About these data: all values are estimated by a machine-learned model of the named method and are neither calculated nor measured. Some random noise has been added.

Entry for Au(001) on Pd2Si(0001) (Fe2P structure) with O at a coverage of 0.69 ML where the two meet (remark: this method has passed no lab check, and failed one on pairs that react): estimated r2SCAN+rVV10 relaxed work of separation = about 0.93 J/m².
Estimated impurity-modified work of separation for an overlayer of Ir(111) on M′-fergusonite-type YTaO4(010) with H at 7.5 atoms per nm² at the buried interface (remark: not checked against measurements) (estimated r2SCAN): 0.22 J/m².
Evaluating the separation energy per unit area (after relaxation, impurity kept on the side that minimizes the energy) for the Cu(111)/SnO2(101) (rutile structure) junction incorporating a sheet density of 1.1e15 Cl atoms per cm² (remark: not checked against measurements) with estimated r2SCAN gives about 0.2 J/m².
We consider CuAu(101) in contact with Ti-ended TiB2(0001) (aluminium diboride structure) across an interface containing O at a dose of 1.2e15 cm^-2 (remark: not checked against measurements), for which the estimated r2SCAN relaxed adhesion energy (work per area to split the interface, minimized over which surface keeps the impurity) is about 0.1 J/m2.
Estimated r2SCAN work of separation for the interface between Au(111) and NbC(110) (rock salt structure) containing 11.1 atoms of Cl per square nanometre (remark: not checked against measurements): 0.6 J/m².
If you need the work of separation (relaxed separated slabs minus the joined interface, per unit area, with the impurity on its preferred side) for a layer of Pd(111) on a substrate of CrB-type VB(111) with an amount of Mg equivalent to 0.38 ML sandwiched between them (remark: this method has passed no lab check, and failed one on pairs that react), estimated r2SCAN+rVV10 gives about 3.4 J/m2.
This section concerns the CuAu(101)/monoclinic tungsten trioxide-type WO3(001) interface with F at 12.0 atoms per nm² (remark: not checked against measurements), whose relaxed interfacial work of separation in estimated r2SCAN is 0.3 J/m².
As for the interface between Fe(110) and NiGe(011) (MnP structure) containing 6.5 atoms of O per square nanometre (remark: not checked against measurements), the relaxed separation energy per unit area with estimated r2SCAN comes out at 1.3 J/m².
Our estimated r2SCAN estimate of the work of separation after relaxation for an interface holding 1.2e15 atoms/cm² of B between Cr(110) and LaOBr(001) (matlockite structure) (remark: not checked against measurements) is about 0.1 J/m2.
The entry for W(110) on β-YF3-type YF3(001) with a sheet density of 1.0e15 B atoms per cm² where the two meet (remark: not checked against measurements) records the estimated r2SCAN relaxed separation work (lower of the values for leaving the impurity on the film or on the substrate) as about 0.4 J/m².
Note that the estimated r2SCAN interfacial work of separation for an overlayer of Ta(110) on corundum-type Al2O3(11-20) with 7.0e14 atoms/cm² of O at the buried interface (remark: not checked against measurements) is 2.0 J/m².
Density functional theory with estimated r2SCAN puts the interfacial work of separation (both surfaces relaxed, impurity retained by the one that binds it more strongly) for Sn(100) on W-ended WC(0001) (tungsten carbide structure) with N at a dose of 1.1e15 cm^-2 between them (remark: not checked against measurements) at about 1.2 J/m².
